Estimates from a network trained on simulations for real and hypothetical materials:

With ML-r2SCAN with HSE06 band edges, we obtain for Cl$_{O}$ in hexagonal silicon pyrophosphate in P6$_{3}$/m (in the growth regime where the defect forms most readily) (remark: further charges may be stable) a formation energy with Fermi level in mid gap of 2.54 eV.
Calculations on Mg$_{Zn}$ in tetragonal zinc orthostannate in P4$_{1}$22 (in the growth regime where the defect forms most readily) with ML-r2SCAN with HSE06 band edges (remark: further charges may be stable) yield a formation energy with Fermi level in mid gap of 0.01 eV.
Calculations on Te$_{S}$ in triclinic In$_{4}$(Sb$_{2}$S$_{6}$)$_{3}$ in P$\bar{1}$ (in the growth regime where the defect forms most readily) with ML-r2SCAN+rVV10 with HSE06 band edges (remark: further charges may be stable) yield a formation energy with Fermi level in mid gap of 0.27 eV.
Calculations on Mg$_{Ga}$ in tetragonal RuGa$_{3}$ in P4$_{2}$/mnm (in the growth regime where the defect forms most readily) with ML-r2SCAN with HSE06 band edges (remark: further charges may be stable) yield a formation energy with Fermi level in mid gap of 0.57 eV.